Rough figures, taken from calculations and perturbed at random

| crystal | space group | system | theory | remark | result |
|---|---|---|---|---|---|
| cubic scandium sesquioxide | - | scandium–oxygen divacancy | approximate HSE06 | the host may rearrange around v_O–v_Sc(+2) | transition level above valence band (+2/-1) 1.55 eV |
| monoclinic hafnium(IV) oxide | - | defect pair of a Zr-on-Hf substitution and a Zr-on-Hf substitution | approximate HSE06 | - | binding energy (positive if they attract) (Fermi level at the host's own trapped hole's level) 0.03 eV |
| bixbyite diindium trioxide | Ia3̄ | defect pair of a Zn-on-In substitution and a Mg-on-In substitution | approximate HSE06 | - | binding energy (positive if they attract) (Mg_In(-1) + Zn_In(-1) → Mg_In–Zn_In(-2)) -0.15 eV |
| hexagonal La2O3 | P-3m1 | Ge on La's site next to Si on La's site | approximate HSE06 | some electrons of Ge_La–Si_La(-4) may be the host's own; Ge_La–Si_La(-4) may not be converged; the host may rearrange around Ge_La–Si_La(-4) | transition level above valence band (-2/-4) 5.29 eV |
| red copper oxide | Pn3̄m | defect pair of a Cl-on-O substitution and a Cl-on-O substitution | approximate HSE06 | - | transition level above valence band (0/-1) 1.17 eV |
| zinc-blende indium monophosphide | - | defect pair of a Se-on-P substitution and a C-on-P substitution | approximate HSE06 | - | binding energy (positive if they attract) (between neutral defects) 1.5 eV |
| elemental silicon-I | - | defect pair of Sn on a lattice site and Bi on a lattice site | approximate HSE06 | - | binding energy (positive if they attract) (Bi_Si(+1) + Sn_Si(0) → Bi_Si–Sn_Si(+1)) -0.23 eV |
| zircon-type hafnium(IV) silicate | - | defect pair of a La-on-Hf substitution and a F-on-O substitution | approximate HSE06 | - | binding energy (positive if they attract) (Fermi level at the valence band's top) 0.09 eV |
| rock-salt magnesium monoxide | - | defect pair of a Ga-on-Mg substitution and a F-on-O substitution | approximate HSE06 | - | binding energy (positive if they attract) (F_O(+1) + Ga_Mg(-1) → F_O–Ga_Mg(0)) 1.13 eV |
| β-Ga2O3 | C2/m | C on O's site next to Cl on O's site | approximate HSE06 | C_O–Cl_O(+5) may not be converged; the host may rearrange around C_O–Cl_O(+5) | transition level below conduction band (+5/+1) 2.31 eV |
| 2H-WSe2 | P63/mmc | Cl on Se's site next to Re on W's site | approximate HSE06 | the donor level of Re_W is probably too deep | binding energy (positive if they attract) (Cl_Se(0) + Re_W(0) → Cl_Se–Re_W(0)) 0.87 eV |
| m-zirconium(IV) oxide | - | defect pair of a missing O atom and a Sr-on-Zr substitution | approximate HSE06 | the host may rearrange around Sr_Zr–v_O(+2) | transition level above valence band (+2/0) 0.72 eV |
| wurtzite aluminium nitride | P6₃mc | defect pair of a C-on-N substitution and a C-on-N substitution | approximate HSE06 | - | binding energy (positive if they attract) (C_N(0) + C_N(0) → C_N–C_N(0)) 0.73 eV |
| sinoite (disilicon dinitride oxide) | - | defect pair of a missing Si atom and a F-on-O substitution | approximate HSE06 | - | transition level above valence band (-1/-2) 2.18 eV |
| wurtzite gallium mononitride | P6₃mc | defect pair of a Si-on-Ga substitution and a Li-on-Ga substitution | approximate HSE06 | - | transition level above valence band (+1/0) -0.07 eV |
| wurtzite zinc monoxide | - | defect pair of a Sn-on-Zn substitution and a Sn-on-Zn substitution | approximate HSE06 | at or just beyond a band edge in HSE06 | transition level above valence band (+2/0) 2.25 eV |
| α-quartz silicon(IV) oxide | - | defect pair of a native O interstitial and a Zr-on-Si substitution | approximate HSE06 | - | binding energy (positive if they attract) (Zr_Si(0) + O_i(-2) → Zr_Si–O_i(-2)) 0.52 eV |
| diamond-cubic germanium | - | Bi–vacancy pair (E center) | approximate HSE06 | - | transition level above valence band (-1/-2) 0.15 eV |
| α-aluminum(III) oxide | - | defect pair of a Mg-on-Al substitution and a C-on-Al substitution | approximate HSE06 | C_Al–Mg_Al(-4) has rearranged away from the named sites; the host may rearrange around C_Al–Mg_Al(-4); C_Al–Mg_Al(-4) may not be converged; C_Al–Mg_Al(-5) has rearranged away from the named sites; the host may rearrange around C_Al–Mg_Al(-5); some electrons of C_Al–Mg_Al(-5) may be the host's own; C_Al–Mg_Al(-5) may not be converged | transition level below conduction band (-4/-5) 0.76 eV |
| 4H-carborundum | - | defect pair of a missing Si atom and a C-on-Si antisite | approximate HSE06 | C_Si–v_Si can rearrange into a lower defect | transition level above valence band (0/-1) 1.66 eV |
| ordered Hf₀.₅Zr₀.₅O₂ | Pc | missing O atom, ordered alloy | approximate HSE06 | - | transition level above valence band (+1/0) 3.36 eV |
| cubic aluminium arsenide | - | defect pair of a H interstitial and a Si-on-Al substitution | approximate HSE06 | - | transition level below conduction band (+2/0) 1.21 eV |
| zinc-blende gallium monophosphide | - | defect pair of an O-on-P substitution and a N-on-P substitution | approximate HSE06 | - | binding energy (positive if they attract) (Fermi level at the valence band's top) 0.27 eV |
| indium gallium zinc oxide | P2/m | defect pair of an Al-on-Zn substitution and an Al-on-Zn substitution, ordered alloy | approximate HSE06 | - | binding energy (positive if they attract) (Al_Zn(+1) + Al_Zn(+1) → Al_Zn–Al_Zn(+2)) -0.36 eV |
| cubic diamond (carbon) | - | defect pair of O on a lattice site and N on a lattice site | approximate HSE06 | - | transition level above valence band (+1/0) 2.03 eV |
| zinc-blende ZnSe | F4̄3m | Inᵢ migration, q = +3 | approximate r2SCAN | - | migration barrier (in all three dimensions) 1.55 eV |
| bixbyite yttrium sesquioxide | - | defect pair of a Zr-on-Y substitution and an Al-on-Y substitution | approximate HSE06 | - | transition level above valence band (+2/+1) 0.77 eV |
| zinc-blende Si₀.₅Ge₀.₅ | - | defect pair of an O interstitial and a missing Si atom, ordered alloy | approximate HSE06 | v_Si–O_i(-1) can rearrange into a lower defect; v_Si–O_i(-2) can rearrange into a lower defect | transition level above valence band (-1/-2) 0.89 eV |
| zinc-blende gallium monoarsenide | - | defect pair of a Sn-on-Ga substitution and a Cu-on-Ga substitution | approximate HSE06 | - | binding energy (positive if they attract) (between neutral defects) 1.83 eV |
| wurtzite beryllium monoxide | P6₃mc | defect pair of a Li-on-Be substitution and a F-on-O substitution | approximate HSE06 | - | binding energy (positive if they attract) (F_O(+1) + Li_Be(0) → F_O–Li_Be(+1)) 0.4 eV |
| ZrSiO4 | I41/amd | Al on Si's site next to N on O's site | approximate HSE06 | Al_Si–N_O(+6) has rearranged away from the named sites; Al_Si–N_O(+6) may not be converged; Al_Si–N_O(+4) has rearranged away from the named sites | transition level above valence band (+6/+4) 0.96 eV |
| rhombohedral lanthanum aluminium oxide | R3̄c | migration of the F(O)–v(O) pair, q = +3 | approximate HSE06 | The guest and the vacancy have formal charges of one sign, so they may repel, and be kept together only by the definition | migration barrier (in all three dimensions) 0.25 eV |